# Neural-network predictions for known or invented materials

ML-HSE06 run on orthorhombic CsAsO3 (space group Cmce) finished: estimated electronic band gap = 5.44 eV
ML-PBEsol run on monoclinic IrPt5 (space group C2/m) finished: estimated electronic band gap = 0.00 eV
ML-r²SCAN+rVV10 with HSE06 band edges run on F-43m AlAs(110)/P2_1/c CaTiSiO5(100) heterointerface finished: valence band step from CaTiSiO5 to AlAs = 3.78 eV
ML-r2SCAN run on Ge0.18Te0.41S0.41 glass (remark: a learned potential made the glass) finished: DC dielectric constant = 14.2
ML-r²SCAN+rVV10 with HSE06 band edges run on R-3m TlBiS2(10-14)/Fm-3m CaO(100) heterointerface finished: valence band step from CaO to TlBiS2 = 1.77 eV
ML-r2SCAN run on orthorhombic RhAlSb3 (space group Pbcm) finished: G-modulus = 43.1 GPa
ML-HSE06 run on CsRaAs (space group F-43m), Cs on As's site (remark: further charges may be stable) finished: (0/-1) thermodynamic transition level above the valence band edge = 1.25 eV
ML-r2SCAN run on Sr2Ti3Mo2N4 (space group P-3m1) finished: G-modulus = 83 GPa
ML-r²SCAN+rVV10 run on Ca0.84Y0.1Al0.06O1.08 glass (remark: a learned potential made the glass) finished: formation energy = -3.11 eV per atom
ML-r²SCAN+rVV10 run on triclinic La2GaBTe4 (space group P-1) finished: formation energy = -1.10 eV per atom
ML-HSE06+SOC run on ZnO/In0.125Al0.875N on Al0.3125Ga0.6875N(0001) (remark: this method failed a lab check) finished: conduction band step from ZnO to In0.125Al0.875N = 1.03 eV
ML-r²SCAN+rVV10 with HSE06 band edges run on P42/mnm MoO2(101) on P-3m1 Nd2O2S(0001) (remark: this method failed a lab check; 4f levels left out) finished: n-type Schottky barrier height = 1.22 eV
ML-r²SCAN+rVV10 on a learned potential's paths run on orthorhombic Ba2Cu3 (space group Immm), Cu_i migration, path: the easiest finished: migration energy = 0.31 eV
ML-r2SCAN run on Ba2RaY3F15 (space group P42/n) finished: estimated electronic band gap = 7.65 eV
ML-r2SCAN run on FrNaPbF6 (space group P312) finished: CBM effective mass = 1.13 m_e
ML-r²SCAN+rVV10 with HSE06 band edges run on Pa-3 MgSe2(100)/R-3m NaLuS2(0001) heterointerface finished: valence band step from NaLuS2 to MgSe2 = -1.51 eV
ML-r²SCAN+U run on orthorhombic CsNiInF6 (space group Imma) finished: formation energy = -2.76 eV per atom
ML-r²SCAN with HSE06 band edges run on CuZn2AlSe4 (space group I-42m), Be on Al's site, in the growth that favours it most (remark: further charges may be stable) finished: formation energy with the Fermi level at midgap = 0.00 eV
ML-r2SCAN run on orthorhombic Y2FeRhB4 (space group Amm2) finished: G-modulus = 98 GPa
ML-r2SCAN run on MgCrIr4Ga2 (space group P4/mmm) finished: estimated electronic band gap = 0.00 eV
ML-r²SCAN+rVV10 with HSE06 band edges run on interface between RuAl(110) and BaO-terminated BaZrO3(001) finished: n-type Schottky barrier height = 1.66 eV
ML-r²SCAN+rVV10 run on ZrLaOxNy glass (Zr:La = 85:15, O:N = 75:25) (remark: a learned potential made the glass) finished: mass density (ρ) = 5.66 g cm⁻³
ML-r2SCAN run on hexagonal YBSi (space group P6_3/mmc), Si_B–B_Si double antisite, charge: 0 finished: formation energy of a pair of neighbouring anti-site defects = 1.96 eV
ML-r²SCAN+rVV10 run on Pb0.4B0.4Nb0.2O1.5 glass (remark: a learned potential made the glass) finished: mass density (ρ) = 5.77 g cm⁻³